Estimates, from a fitted model

# ML-estimated longitudinal sound velocity [km·s⁻¹]; ML-estimated thermal conductivity [W/(m K)]; ML-estimated linear expansion coefficient [10⁻⁶/K]
KI$_{0.3}$Cl$_{0.7}$ is 3.34 2.7 39
Ba$_{3}$BiI$_{6}$Br$_{3}$ is 2.40 0.29 29
K2Dy3Si3SbO14 is 5.8 1.6 9
Al0.6CoSn2.4 is 4.54 19 14
CuCdInS$_{3}$ (copper cadmium indium sulfide) is 4.48 2.2 7.5
ZnTiAu$_{2}$As$_{2}$ (zinc titanium gold arsenide) (F-43m) is 3.82 1.4 13
LuNi0.99Co0.01Sb (F-43m) is 4.45 4.1 11
LuNi$_{0.9}$Co$_{0.1}$Sb (lutetium nickel cobalt antimonide) is 4.46 3.0 11
Cd$_{0.92}$Mg$_{0.08}$Se (cadmium magnesium selenide) is 3.64 3.4 4.1
O$_{5}$Si$_{2}$Sr is 6.7 2.8 10
CO$_{5}$P is 5.6 6.3 23
NaI$_{0.25}$Cl$_{0.75}$ is 3.74 2.2 41
Nd$_{10}$S$_{19}$ (neodymium sulfide) is 4.97 1.9 14
Cd$_{3}$N$_{2}$ (cadmium nitride) (Ia-3) is 4.59 6.8 14
TlBTe$_{2}$ is 2.47 1.1 16
SrScO$_{4}$ (strontium scandium oxide) is 6.5 3.1 14